1. dinickel orthosilicate [#84]: ML-r2SCAN+U low-frequency dielectric constant 7.8
2. sodium orthotantalate [#31]: ML-HSE06 high-frequency dielectric constant ε$_∞$ 2.44
3. Hg$_{0.625}$Zn$_{0.375}$S/InP heterojunction on Hg$_{0.3125}$Cd$_{0.6875}$Se(110): ML-HSE06+SOC (remark: this method failed a lab check) CBM of InP relative to Hg$_{0.625}$Zn$_{0.375}$S 0.57 eV
4. (102)-oriented Zn$_8$Fe surface [#139]: ML-r2SCAN work function 4.29 eV
5. La$_3$InO$_6$ [#36], H at an interstitial site: an ML model of the study of a defect (r2SCAN, against HSE06's band edges) (remark: further charges may be stable) mid-gap defect formation energy in the most favourable chemical-potential limit 0.16 eV
6. RbF·H$_2$O [#62]: ML-HSE06 high-frequency dielectric constant ε$_∞$ 1.96
7. NaKS [#62], F dopant on a S site: ML-HSE06 (remark: further charges may be stable) (1+/0) level relative to the valence band maximum 3.04 eV
8. RbHoS$_2$(0001) on AlAs(111)A, lattice match 3: ML-r2SCAN+rVV10 (remark: this method failed a lab check) interface separation energy 0.25 J m-2
9. Er$_2$MgNi$_2$ [#148]: ML-r2SCAN ΔE$_f$ -0.33 eV per atom
10. K$_2$Cd$_3$Se$_2$S$_2$ [#12]: ML-r2SCAN average electron effective mass 0.241 m0
11. Ca3GeO [Imma], neutral Ca vacancy, Ca-rich: ML-r2SCAN E$_{form}$ 1.65 eV
12. SnS monolayer/graphite: ML-r2SCAN+rVV10 with HSE06 band edges (remark: this method failed a lab check) electron barrier height 1.65 eV
13. (110)-oriented silver tetrathioarsenate surface [#215]: ML-r2SCAN work function 5.63 eV
14. Hg$_{0.1875}$Zn$_{0.25}$Cd$_{0.4375}$Mg$_{0.125}$Te/CdS$_{0.1875}$Se$_{0.125}$Te$_{0.6875}$ heterojunction on CdTe(001): ML-HSE06+SOC (remark: this method failed a lab check) CBM of CdS$_{0.1875}$Se$_{0.125}$Te$_{0.6875}$ relative to Hg$_{0.1875}$Zn$_{0.25}$Cd$_{0.4375}$Mg$_{0.125}$Te -0.23 eV
15. CaGa$_4$O$_7$(110) deposited on GdScO$_3$(100): ML-r2SCAN+rVV10 with HSE06 band edges (remark: 4f levels left out) VBM of CaGa$_4$O$_7$ relative to GdScO$_3$ -0.51 eV
16. fcc titanium, dilute Ir solute: ML-r2SCAN dissolution energy from the elemental solute -1.96 eV
17. monolayer BiOI on In(101): ML-r2SCAN+rVV10 with HSE06 band edges (remark: this method failed a lab check) electron barrier height -0.44 eV
18. Al impurity in Rh at T = 850 K: ML-r2SCAN free energy of solute segregation to grain boundaries -0.17 eV
19. amorphous Si$_{0.68}$Al$_{0.32}$O$_{1.16}$N$_{0.45}$: an ML model of a learned potential mass density ρ$_m$ 2.65 g/cc
20. Si$_2$O$_3$Te [#46]: an ML model of an optimally tuned hybrid with spin-orbit coupling estimated energy gap 4.96 eV
21. amorphous Si57O24P15Al4 oxide: ML-r2SCAN+rVV10 (remark: a learned potential made the glass) material density 2.39 g/cc
22. CuScOS [P4/nmm], (103) surface: ML-r2SCAN ΔE_OH* (r2SCAN) -0.16 eV
23. MgCd4S5 [I-4], Li on Mg's site: ML-r2SCAN+rVV10 with HSE06 band edges (remark: further charges may be stable) (1+/0) level relative to the valence band maximum 0.32 eV
24. BiSbTe$_3$ [#10], Sn dopant on a Sb site: ML-HSE06 (remark: further charges may be stable) (0/1−) level relative to the valence band maximum 0.00 eV
25. W3PtC [Pm-3m]: ML-r2SCAN shear modulus 180 GPa
26. monolayer GeSe on Td-MoTe2: ML-r2SCAN+rVV10 unrelaxed separation energy per unit area 0.34 J m-2
27. two-layer ScHCl slab: ML-r2SCAN+rVV10 (remark: this method failed a lab check) separation work 0.232 J m-2
28. ZnGeAsP [I212121]: ML-r2SCAN average electron effective mass 0.252 m0
29. Al$_2$SiSe$_3$ [#9], Mg dopant on an Al site, in the growth that favours it most: ML-r2SCAN with HSE06 band edges (remark: further charges may be stable) ΔH$_f$ (E$_F$ = E$_{VBM}$ + E$_g$/2) 0.86 eV
30. HfO2 with a crystalline NbIrN2 metal gate: ML-r2SCAN (remark: a learned potential made the glass; this method failed a lab check) effective workfunction Φ$_{eff}$ 4.40 eV
31. YAl9In2As8P4 [Cm]: ML-r2SCAN high-frequency dielectric constant ε$_∞$ 8.6
32. PbSnO$_3$/Sr$_{0.5}$Pb$_{0.5}$ZrO$_3$ heterojunction on Sr$_{0.5}$Pb$_{0.5}$ZrO$_3$(001): an ML model of a dielectric-dependent hybrid+SOC (remark: this method failed a lab check) VBM of PbSnO$_3$ relative to Sr$_{0.5}$Pb$_{0.5}$ZrO$_3$ -0.28 eV